Estimated by a model fitted to DFT

compound & symmetry & system & method & result \\
\hline
bixbyite indium(III) oxide & - & complex formed by a boron atom occupying an indium lattice site and a silicon atom occupying an indium lattice site & ML-estimated HSE06 & E$_{bind}$ (positive means attraction) for B$_\text{In}$ (q = +1) + Si$_\text{In}$ (q = +1) + h⁺ ⇌ (B$_\text{In}$–Si$_\text{In}$) (q = +3) 0.69 eV \\
beta-silicon nitride & - & complex formed by a sulfur atom occupying a nitrogen lattice site and a sodium interstitial defect & ML-predicted HSE06 & E$_{bind}$ (positive means attraction) for S$_\text{N}$ (q = +1) + Na$_\text{i}$ (q = +1) ⇌ (S$_\text{N}$–Na$_\text{i}$) (q = +2) -0.54 eV \\
hexagonal boron nitride & - & complex formed by antisite nitrogen on the boron sublattice and a lithium interstitial defect & ML-HSE06 & E$_{bind}$ (positive means attraction) for N$_\text{B}$ (q = -1) + Li$_\text{i}$ (q = -1) ⇌ (N$_\text{B}$–Li$_\text{i}$) (q = -2) 3.04 eV \\
zinc-blende GaSb & F-43m & Ca on Ga's site next to a vacancy of Sb & ML-estimated HSE06 & E$_{bind}$ (positive means attraction) for Fermi level at the valence band maximum 0.98 eV \\
2H-tungsten disulphide & P6$_{3}$/mmc & complex formed by a silver atom occupying a tungsten lattice site and a chlorine atom occupying a sulfur lattice site & estimated HSE06 & E$_{bind}$ (positive means attraction) for Ag$_\text{W}$ (q = -1) + Cl$_\text{S}$ (q = +1) ⇌ (Ag$_\text{W}$–Cl$_\text{S}$) (q = 0) 1.3 eV \\
rutile (titania) & - & complex formed by a beryllium atom occupying a titanium lattice site and a germanium atom occupying a titanium lattice site & surrogate HSE06 & E$_{bind}$ (positive means attraction) for Be$_\text{Ti}$ (q = -2) + Ge$_\text{Ti}$ (q = 0) ⇌ (Be$_\text{Ti}$–Ge$_\text{Ti}$) (q = -2) 0.02 eV \\
Si (silicon) & - & complex formed by a ruthenium substitutional and a vanadium substitutional & ML-estimated HSE06 & E$_{bind}$ (positive means attraction) for neutral defects 1.13 eV \\
wurtzite GaN & P63mc & Si on Ga's site next to interstitial C & ML-HSE06 & E$_{bind}$ (positive means attraction) for Si$_\text{Ga}$ (q = +1) + C$_\text{i}$ (q = +2) ⇌ (Si$_\text{Ga}$–C$_\text{i}$) (q = +3) -0.93 eV \\